ML estimates for materials that may not exist (not calculations):

We ran ML-r2SCAN with spin–orbit coupling on AgAl<sub>3</sub>Se<sub>5</sub> in C2/m and found that its coefficient α of the linear-in-k spin splitting in the conduction band is 0.0000 eV Å.
When Rb10Cd5Br9Cl6F5 in P21/c is calculated with ML-r2SCAN with spin–orbit coupling, the coefficient α of the linear-in-k spin splitting in the conduction band is 0.0000 eV Å.
We ran ML-r2SCAN with spin–orbit coupling on SrTiSb<sub>2</sub>O<sub>6</sub> in P1 and found that its coefficient α of the linear-in-k spin splitting in the conduction band is 0.1243 eV Å.
When monoclinic Sr2Li2US6 in C2/m is calculated with ML-r2SCAN with spin–orbit coupling, the coefficient α of the linear-in-k spin splitting in the conduction band is 0.0000 eV Å.
We ran ML-r2SCAN with spin–orbit coupling on SrAg2GeSe2S2 in C2 and found that its coefficient α of the linear-in-k spin splitting in the conduction band is 0.0796 eV Å.
We ran ML-r2SCAN with spin–orbit coupling on N3PtS3Cl in R3m and found that its coefficient α of the linear-in-k spin splitting in the conduction band is 0.1687 eV Å.
We ran ML-r2SCAN with spin–orbit coupling on HfZr2F12 in C2/m and found that its coefficient α of the linear-in-k spin splitting in the conduction band is 0.0000 eV Å.
When CsRb<sub>7</sub>Cd<sub>4</sub>B<sub>24</sub>Cl<sub>12</sub>F<sub>24</sub> in P2<sub>1</sub>/c is calculated with ML-r2SCAN with spin–orbit coupling, the coefficient α of the linear-in-k spin splitting in the conduction band is 0.0000 eV Å.
We ran ML-r2SCAN with spin–orbit coupling on Rb<sub>4</sub>Ta<sub>6</sub>Pd<sub>9</sub>SeS<sub>28</sub> in C2/c and found that its coefficient α of the linear-in-k spin splitting in the conduction band is 0.0000 eV Å.
When Cs3Ca2SrCl9 in P-3m1 is calculated with ML-r2SCAN with spin–orbit coupling, the coefficient α of the linear-in-k spin splitting in the conduction band is 0.0000 eV Å.
When Ba<sub>3</sub>Mg<sub>2</sub>Ag<sub>2</sub>P<sub>4</sub> in P-3m1 is calculated with ML-r2SCAN with spin–orbit coupling, the coefficient α of the linear-in-k spin splitting in the conduction band is 0.0000 eV Å.
When SiGeAs<sub>4</sub>O<sub>14</sub> in R3 is calculated with ML-r2SCAN with spin–orbit coupling, the coefficient α of the linear-in-k spin splitting in the conduction band is 0.0555 eV Å.
When BaRu<sub>2</sub>TeO<sub>6</sub> in R-3 is calculated with ML-r2SCAN with spin–orbit coupling, the coefficient α of the linear-in-k spin splitting in the conduction band is 0.0000 eV Å.
We ran ML-r2SCAN with spin–orbit coupling on RbYCrSeO<sub>8</sub> in P-1 and found that its coefficient α of the linear-in-k spin splitting in the conduction band is 0.0000 eV Å.
When Rb<sub>2</sub>SrF<sub>4</sub> in I4/mmm is calculated with ML-r2SCAN with spin–orbit coupling, the coefficient α of the linear-in-k spin splitting in the conduction band is 0.0000 eV Å.
When C<sub>4</sub>H<sub>4</sub>F<sub>3</sub>LiO<sub>6</sub>S in P2<sub>1</sub>/c is calculated with ML-r2SCAN with spin–orbit coupling, the coefficient α of the linear-in-k spin splitting in the conduction band is 0.0000 eV Å.
We ran ML-r2SCAN with spin–orbit coupling on In<sub>4</sub>As<sub>4</sub>PbSe<sub>7</sub>S<sub>3</sub> in P1 and found that its coefficient α of the linear-in-k spin splitting in the conduction band is 0.3470 eV Å.
When Y<sub>4</sub>InAsS<sub>9</sub> in Aea2 is calculated with ML-r2SCAN with spin–orbit coupling, the coefficient α of the linear-in-k spin splitting in the conduction band is 0.1042 eV Å.
When K<sub>2</sub>TiO<sub>3</sub> in Cmcm is calculated with ML-r2SCAN with spin–orbit coupling, the coefficient α of the linear-in-k spin splitting in the conduction band is 0.0000 eV Å.
We ran ML-r2SCAN with spin–orbit coupling on Ra<sub>2</sub>IBr<sub>3</sub> in P-3m1 and found that its coefficient α of the linear-in-k spin splitting in the conduction band is 0.0000 eV Å.
We ran ML-r2SCAN with spin–orbit coupling on Ba<sub>4</sub>CeIr<sub>2</sub>O<sub>12</sub> in Pmm2 and found that its coefficient α of the linear-in-k spin splitting in the conduction band is 0.1463 eV Å.
We ran ML-r2SCAN with spin–orbit coupling on BPCd<sub>2</sub>O<sub>6</sub> in R-3 and found that its coefficient α of the linear-in-k spin splitting in the conduction band is 0.0000 eV Å.
When Ba2Sr2Sb2Se in I4/mmm is calculated with ML-r2SCAN with spin–orbit coupling, the coefficient α of the linear-in-k spin splitting in the conduction band is 0.0000 eV Å.
When Cs<sub>2</sub>LiLaI<sub>6</sub> in Fm-3m is calculated with ML-r2SCAN with spin–orbit coupling, the coefficient α of the linear-in-k spin splitting in the conduction band is 0.0000 eV Å.
When AgCdBr3 in P-31m is calculated with ML-r2SCAN with spin–orbit coupling, the coefficient α of the linear-in-k spin splitting in the conduction band is 0.0000 eV Å.
We ran ML-r2SCAN with spin–orbit coupling on CuInCl<sub>4</sub> in I-4 and found that its coefficient α of the linear-in-k spin splitting in the conduction band is 0.0752 eV Å.
When RbLiPbO3 in C2/m is calculated with ML-r2SCAN with spin–orbit coupling, the coefficient α of the linear-in-k spin splitting in the conduction band is 0.0000 eV Å.
We ran ML-r2SCAN with spin–orbit coupling on C<sub>6</sub>H<sub>8</sub>CuN<sub>6</sub>O<sub>8</sub> in P2<sub>1</sub>/c and found that its coefficient α of the linear-in-k spin splitting in the conduction band is 0.0000 eV Å.
When KHgScBr<sub>6</sub> in I2<sub>1</sub>2<sub>1</sub>2<sub>1</sub> is calculated with ML-r2SCAN with spin–orbit coupling, the coefficient α of the linear-in-k spin splitting in the conduction band is 0.0628 eV Å.
When CsTi<sub>2</sub>SbO<sub>6</sub> in P-3 is calculated with ML-r2SCAN with spin–orbit coupling, the coefficient α of the linear-in-k spin splitting in the conduction band is 0.0000 eV Å.
When C<sub>8</sub>H<sub>6</sub>ClI in P1 is calculated with ML-r2SCAN with spin–orbit coupling, the coefficient α of the linear-in-k spin splitting in the conduction band is 0.1040 eV Å.
We ran ML-r2SCAN with spin–orbit coupling on K<sub>3</sub>IF<sub>8</sub> in I4/mmm and found that its coefficient α of the linear-in-k spin splitting in the conduction band is 0.0000 eV Å.